Estimated by a model fitted to DFT

ML-predicted HSE run on monoclinic hafnium oxide, F–Si complex (F_i–Si_O) finished: pairing energy (positive means attraction) for Si_O[+2] + F_i[-1] -> (Si_O–F_i)[+1] = 2.27 eV
ML-predicted HSE run on 4H-silicon carbide, Se–N complex (Se_C–N_C) finished: pairing energy (positive means attraction) for n-type limit, EF = Ec = 0.42 eV
estimated HSE run on sapphire (alumina), W–S complex (W_Al–S_O) finished: pairing energy (positive means attraction) for S_O[0] + W_Al[-3] -> (S_O–W_Al)[-3] = 1.12 eV
ML-HSE run on zinc-blende GaAs in F-43m, Sb on Ga's site next to interstitial Na finished: pairing energy (positive means attraction) for neutral defects = -0.04 eV
surrogate HSE run on alpha-quartz silica, Na–As complex (Na_i–As_Si) finished: pairing energy (positive means attraction) for As_Si[-1] + Na_i[+1] -> (As_Si–Na_i)[0] = 1.65 eV
surrogate HSE run on wurtzite gallium nitride in P6_3mc, N–Be complex (N_i–Be_Ga) finished: pairing energy (positive means attraction) for Be_Ga[-1] + N_i[0] -> (Be_Ga–N_i)[-1] = 0.94 eV
ML-predicted HSE run on zinc-blende GaP in F-43m, Sb on Ga's site next to interstitial vanadium (V, which isn't a vacancy) finished: pairing energy (positive means attraction) for Sb_Ga[0] + vanadium_i[0] -> (Sb_Ga–vanadium_i)[0] = 0.62 eV
ML-estimated HSE run on diamond cubic silicon in Fd-3m, Cr–S complex (Cr_i–S_Si) finished: pairing energy (positive means attraction) for S_Si[0] + Cr_i[+1] -> (S_Si–Cr_i)[+1] = 1.23 eV